Estimated by a model fitted to DFT

polar orthorhombic HfO2 (Pca21), Sc on Hf's site next to W on Hf's site by surrogate HSE06 -> charge-conserving binding energy for Sc_Hf(-1) + W_Hf(-6) → Sc_Hf–W_Hf(-7) -0.64 eV
3C-SiC, Au_Si-Ni_i complex by estimated HSE06 -> pair binding energy at total charge -2 1.13 eV